A fitted model's guesses for known or invented materials

Ga2RaAs2O7 (space group R32)
functional: ML-r²SCAN
hole mass: 5.9 m_e

K3GdP2 (potassium gadolinium phosphide) (space group Ibam)
functional: ML-r2SCAN+rVV10
hole mass: 1.42 m_e

MgBe2P2O8 (space group R3)
functional: ML-r²SCAN
hole mass: 6.2 m_e

BiMn2U2K4Cs3S13 (space group Imm2)
functional: ML-r2SCAN+rVV10
hole mass: 4.4 m_e

MgZrMnSi2Pb4O12 (space group P1)
functional: ML-r²SCAN
hole mass: 10.0 m_e

Na6Rb4K5As5O20 (space group R-3m)
functional: ML-r2SCAN+rVV10
hole mass: 11.6 m_e

V2Ni2PbO8F2 (space group C2/m)
functional: ML-r2SCAN+U
hole mass: 3.9 m_e

Cs2TlInCl6 (cesium thallium indium chloride) (space group Fm-3m)
functional: ML-r2SCAN+rVV10
hole mass: 0.67 m_e

MgSr2O2F2 (space group P63/m)
functional: ML-r²SCAN
hole mass: 5.5 m_e

InSrClO6 (space group P312)
functional: ML-r²SCAN
hole mass: 9.0 m_e

Cs3Zr2GaSe7 (cesium zirconium gallium selenide) (space group Pmmn)
functional: ML-r2SCAN+rVV10
hole mass: 0.97 m_e

BaMg2Sb2 (barium magnesium antimonide) (space group P-3m1)
functional: ML-r²SCAN
hole mass: 0.46 m_e